Surrogate-model predictions

* α-Al$_2$O$_3$, nearest-neighbor $\mathrm{Fe_{Al}}$–$\mathrm{La_{Al}}$ pair: ML-estimated HSE (remark: shallow levels aren't counted) ε(-2/-1) − E$_v$ 7.37 eV
* β-Si$_3$N$_4$, nearest-neighbor $\mathrm{V_{N}}$–$\mathrm{O_{i}}$ pair: ML-HSE (remark: shallow levels aren't counted) ε(-1/+1) − E$_v$ 1.88 eV
* 4H-SiC, nearest-neighbor $\mathrm{Mg_{Si}}$–$\mathrm{Pd_{C}}$ pair: estimated HSE binding energy E$_b$ (neutral pair from neutral constituents, positive = bound) 3.25 eV
* 2H-WS$_2$ (space group P6$_3$/mmc), nearest-neighbor $\mathrm{Sb_{W}}$–$\mathrm{V_{W}}$ pair: surrogate HSE binding energy E$_b$ ($\mathrm{Sb_{W}}$′ + $\mathrm{V_{W}}^{×}$ -> ($\mathrm{Sb_{W}}$–$\mathrm{V_{W}}$)′, positive = bound) 0.44 eV
* orthorhombic HfO$_2$ (space group Pca2$_1$), nearest-neighbor $\mathrm{In_{Hf}}$–$\mathrm{Mg_{Hf}}$ pair: surrogate HSE (remark: shallow levels aren't counted) ε(0/+1) − E$_v$ 0.64 eV
* low quartz (SiO$_2$), nearest-neighbor $\mathrm{V_{Si}}$–$\mathrm{Na_{i}}$ pair: ML-HSE binding energy E$_b$ (neutral pair from neutral constituents, positive = bound) 5.52 eV
* InGaZnO4 (space group P2/m), As on In's site next to Ga on Zn's site, an ordered alloy: ML-predicted HSE binding energy E$_b$ (neutral pair from neutral constituents, positive = bound) 0.12 eV
* cubic GaP, nearest-neighbor $\mathrm{Be_{i}}$–$\mathrm{Co_{i}}$ pair: estimated HSE (remark: shallow levels aren't counted) ε(-1/0) − E$_v$ 2.23 eV
* hexagonal Co (space group P6$_3$/mmc), migration of the $\mathrm{C_{Co}}$–$\mathrm{V_{Co}}$ pair, hcp: ML-r²SCAN migration barrier 0.81 eV
* wurtzite GaN, nearest-neighbor $\mathrm{P_{Ga}}$–$\mathrm{F_{i}}$ pair: ML-HSE (remark: shallow levels aren't counted) ε(-1/+1) − E$_v$ 3.17 eV
* hexagonal WSe$_2$ (space group P6$_3$/mmc), Ru interstitial migration, bulk 2H, q=0: surrogate r²SCAN migration barrier 1.44 eV
* wurtzite ZnO (space group P63mc), Mg on Zn's site next to Y on Zn's site: estimated HSE binding energy E$_b$ (neutral pair from neutral constituents, positive = bound) 0.01 eV
* CaF2 (space group Fm-3m), interstitial Co next to interstitial F: ML-predicted HSE (remark: shallow levels aren't counted) ε(+1/+2) − E$_v$ 1.91 eV
* diamond cubic Si (space group Fd$\bar{3}$m), nearest-neighbor $\mathrm{O_{Si}}$–$\mathrm{Co_{i}}$ pair: ML-predicted HSE (remark: shallow levels aren't counted) ε(-1/0) − E$_v$ 0.98 eV
* diamond (C), nearest-neighbor $\mathrm{O_{C}}$–$\mathrm{N_{i}}$ pair: ML-predicted HSE binding energy E$_b$ ($\mathrm{O_{C}}^{×}$ + $\mathrm{N_{i}}^{×}$ -> ($\mathrm{O_{C}}$–$\mathrm{N_{i}}$)$^{×}$, positive = bound) 4.41 eV
* ZrSiO4 (space group I41/amd), Lu on Si's site next to Ni on Si's site: surrogate HSE (remark: shallow levels aren't counted) E$_c$ − ε(-3/-2) 3.17 eV
* monoclinic ZrO$_2$, nearest-neighbor $\mathrm{Ag_{Zr}}$–$\mathrm{Si_{Zr}}$ pair: ML-HSE binding energy E$_b$ (E$_F$ at the CBM, positive = bound) 0.05 eV
* monoclinic HfZrO$_4$ (space group Pc), nearest-neighbor $\mathrm{Be_{Zr}}$–$\mathrm{V_{Zr}}$ pair, long-range-ordered alloy: ML-predicted HSE binding energy E$_b$ ($\mathrm{Be_{Zr}}^{×}$ + $\mathrm{V_{Zr}}^{×}$ -> ($\mathrm{Be_{Zr}}$–$\mathrm{V_{Zr}}$)$^{×}$, positive = bound) 1.73 eV
* c-In$_2$O$_3$, nearest-neighbor $\mathrm{Y_{In}}$–$\mathrm{F_{i}}$ pair: ML-HSE (remark: shallow levels aren't counted) ε(0/+1) − E$_v$ 0.16 eV
* YOF (space group R-3m), Si migration by the interstitial mechanism, rhombohedral, charge +2: ML-estimated r²SCAN migration barrier 1.68 eV
* zinc-blende GaAs (space group F-43m), N on As's site next to Ti on Ga's site: surrogate HSE binding energy E$_b$ (neutral pair from neutral constituents, positive = bound) 0.32 eV
* rutile TiO$_2$ (space group P4$_2$/mnm), nearest-neighbor $\mathrm{Te_{O}}$–$\mathrm{W_{Ti}}$ pair: ML-HSE binding energy E$_b$ ($\mathrm{Te_{O}}^{×}$ + $\mathrm{W_{Ti}}^{×}$ -> ($\mathrm{Te_{O}}$–$\mathrm{W_{Ti}}$)$^{×}$, positive = bound) 0.28 eV
* diamond-cubic Ge, nearest-neighbor $\mathrm{As_{Ge}}$–$\mathrm{Cl_{Ge}}$ pair: estimated HSE binding energy E$_b$ (neutral pair from neutral constituents, positive = bound) 1.36 eV
* beta-Ga$_2$O$_3$, nearest-neighbor $\mathrm{Nb_{Ga}}$–$\mathrm{F_{i}}$ pair: estimated HSE binding energy E$_b$ ($\mathrm{Nb_{Ga}}^{×}$ + $\mathrm{F_{i}}$′ -> ($\mathrm{Nb_{Ga}}$–$\mathrm{F_{i}}$)′, positive = bound) 0.48 eV
* ceria (CeO2) (space group Fm-3m), Ba on Ce's site next to In on Ce's site: estimated HSE (remark: shallow levels aren't counted) ε(-2/-1) − E$_v$ 1.37 eV
* hexagonal La2O3 (space group P-3m1), W on La's site next to a vacancy of La: estimated HSE (remark: shallow levels aren't counted) E$_c$ − ε(-6/-5) 0.12 eV
* tetragonal SrTiO$_3$ (space group I4/mcm), nearest-neighbor $\mathrm{In_{Ti}}$–$\mathrm{Ta_{Sr}}$ pair: surrogate HSE binding energy E$_b$ ($\mathrm{In_{Ti}}$′ + $\mathrm{Ta_{Sr}}^{•}$ -> ($\mathrm{In_{Ti}}$–$\mathrm{Ta_{Sr}}$)$^{×}$, positive = bound) 0.07 eV
* cubic ZnS (space group F$\bar{4}$3m), vanadium interstitial migration, zinc-blende, q=+2: ML-r²SCAN migration barrier 1.31 eV
* bixbyite Sc$_2$O$_3$, nearest-neighbor $\mathrm{Be_{Sc}}$–$\mathrm{Sc_{i}}$ pair: ML-HSE binding energy E$_b$ ($\mathrm{Be_{Sc}}$′ + $\mathrm{Sc_{i}}^{•}$ -> ($\mathrm{Be_{Sc}}$–$\mathrm{Sc_{i}}$)$^{×}$, positive = bound) 1.95 eV
* zinc-blende ZnTe, nearest-neighbor $\mathrm{Sn_{Zn}}$–$\mathrm{C_{i}}$ pair: ML-predicted HSE (remark: shallow levels aren't counted) ε(-2/0) − E$_v$ 1.78 eV
* rhombohedral LaAlO3 (space group R-3c), B on La's site next to interstitial Be: ML-estimated HSE binding energy E$_b$ ($\mathrm{B_{La}}$′′ + $\mathrm{Be_{i}}^{×}$ -> ($\mathrm{B_{La}}$–$\mathrm{Be_{i}}$)′′, positive = bound) 3.07 eV
* rutile SnO2 (space group P42/mnm), Li on Sn's site next to Zn on Sn's site: ML-estimated HSE binding energy E$_b$ ($\mathrm{Li_{Sn}}$′ + $\mathrm{Zn_{Sn}}^{×}$ -> ($\mathrm{Li_{Sn}}$–$\mathrm{Zn_{Sn}}$)′, positive = bound) 1.71 eV